AlPaI$_{4}$Cl$_{3}$F in P1, no. 1
functional: ML-HSE06
estimated bandgap: 2.27 eV